Neural-network predictions for possibly hypothetical materials

Formula & Space group & Method & Mean atomic volume [Å³ per atom] \\
\hline
Cu2 Sr1 Zn3 & #123 & ML-r2SCAN meta-GGA & 18.2 \\